Compound & Space group & System & Functional & Remark & Result \\
\hline
Ca3Mg3Cr2Te9 & P-1 & - & ML-DFT-HSE06 & - & estimated electronic band gap 0.81 eV \\
amorphous Sn$_{0.13}$Te$_{0.16}$Se$_{0.71}$ & - & - & ML-r2SCAN with HSE06's shift & a learned potential made the glass; this method failed a lab check & estimated optical band gap E$_{g}$ from the Tauc plot 1.05 eV \\
MgSc$_{5}$Se$_{6}$ & C2/m & - & ML-vdW-DF3-opt2 & - & formation enthalpy -1.65 eV atom⁻¹ \\
Sc$_{3}$Hf$_{3}$C$_{5}$ & C2/m & - & ML-DFT-r2SCAN & - & estimated electronic band gap 0.00 eV \\
Zr$_{3}$W$_{6}$B$_{8}$ & P-31m & - & ML-DFT-r2SCAN & - & bulk modulus B 289 GPa \\
ScSi$_{2}$Ge$_{3}$Bi$_{6}$Pd$_{11}$ & P6$_{3}$/mmc & - & ML-r2SCAN+rVV10 & - & estimated electronic band gap 0.00 eV \\
MoSi$_{2}$(110) contact to monolayer h-BN & - & - & ML-r2SCAN+rVV10 with HSE06 band edges & this method failed a lab check & n-type Schottky barrier height 2.61 eV \\
RaSr$_{4}$O$_{5}$ & C2/m & Ra and Sr on each other's sites, charge: 0 & ML-DFT-r2SCAN & - & swap energy ΔE$_{swap}$ for two nearby atoms 0.01 eV \\